Crystal  Space group  Functional  Predicted energy gap [eV]
monoclinic CaNb4O11  C2/m  ML-DD-r2SCANH  4.4
Ru4ZnAl2Sn  P4/mmm  ML-HSE06  0.0
orthorhombic Li2PbTiO4  Pmn2_1  ML-HSE06  4.4
hexagonal LaPoF  P-6m2  ML-HSE06  1.2
orthorhombic Be36(CPN)(CN2)35  Fmm2  ML-HSE06  4.1
Sr2SO5  C2/m  ML-DD-r2SCANH with spin-orbit coupling  7.9
rhombohedral NaCaI3  R-3  ML-HSE06  5.0
rhombohedral Cs2Ag3Cu3Ge8P6S24  R3  ML-HSE06  2.7
rhombohedral LaAl3C3  R-3  ML-HSE06  0.8
CsK7Ge8N8  R3m  ML-DD-RSH-CAM  2.7
cubic BaGeAs2O6  Pa-3  ML-HSE06  4.2
orthorhombic CaMgO2 (calcium magnesium oxide)  Cmc2_1  ML-HSE06  5.1